Learned estimates of DFT results for possibly hypothetical materials.

hexagonal SnCuY3Se7 (P63), antisite copper on the yttrium sublattice
functional: ML-HSE06
remark: further charges may be stable
acceptor ionization energy (-1/0): 0.24 eV

orthorhombic Zn3Mg3As2P2 (Pnma)
functional: ML-r2SCAN
clamped-ion permittivity ε_∞ computed with the r2SCAN functional: 11.1

La0.5Bi0.5Sc0.5In0.5O3/KTaO3 on LaGaO3(001)
functional: an ML model of a dielectric-dependent hybrid+SOC
remark: this method failed a lab check
E_c(KTaO3) - E_c(La0.5Bi0.5Sc0.5In0.5O3): -1.24 eV

tetragonal Pd3NiS4 (P42/m), palladium monovacancy
functional: ML-r2SCAN+rVV10 with HSE06 band edges
remark: further charges may be stable
acceptor ionization energy (-1/0): 0.43 eV

β-Ga1.25Al0.75O3/β-Ga0.75Al1.25O3 interface, strained to β-Al1.5In0.25Ga0.25O3 (001)
functional: an ML model of a dielectric-dependent hybrid+SOC
remark: this method failed a lab check
E_v(β-Al0.75Ga1.25O3) - E_v(β-Al1.25Ga0.75O3): 0.14 eV

rhombohedral Ga4Ni6Hf (R-3m)
functional: ML-r2SCAN, quasi-harmonic to first order
direction-averaged linear expansion coefficient α_L(300 K) computed with the r2SCAN functional: 13.5 ×10⁻⁶ K⁻¹

cubic Cr3Al3SiGe (Ia-3)
functional: ML-r2SCAN, quasi-harmonic to first order
direction-averaged linear expansion coefficient α_L(300 K) computed with the r2SCAN functional: 13.0 ×10⁻⁶ K⁻¹

bilayer Cu2WS4
functional: ML-r2SCAN+rVV10
remark: this method failed a lab check
interfacial work of separation: 0.274 J m-2

LaIr5/ZnO(000-1) Schottky junction
functional: ML-r2SCAN
γ_int: -1.56 J m-2

monoclinic MgWO4(110)/rhombohedral Bi2Se3(0001) heterojunction
functional: ML-r2SCAN+rVV10 with HSE06 band edges
E_v(MgWO4) - E_v(Bi2Se3): -2.90 eV

hexagonal RuCoN2 (P63)
functional: ML-r2SCAN
bulk resistivity at room temperature: 41.5 μΩ-cm

Cu(001)/rock salt-type ScN(001)
functional: ML-r2SCAN+rVV10 with HSE06 band edges
Schottky barrier to the conduction band: -0.18 eV

Al6(BO3)5Br3 (P63/m)
functional: ML-r2SCAN
total (electronic + ionic) dielectric constant: 6.52

tetragonal scandium orthovanadate (I41/amd), zinc substitutional on scandium
functional: an ML model of the study of a defect (r2SCAN, against HSE06's band edges, with one trapped carrier's self-interaction removed)
remark: further charges may be stable
E_form (mid-gap Fermi level, growth conditions favoring the defect): 1.39 eV

triclinic SrLi3B5O10 (P1)
functional: ML-r2SCAN
electron effective mass: 0.64 mₑ

W2Sc9Tc (Pmm2)
functional: ML-r2SCAN
bulk resistivity at room temperature: 153 μΩ-cm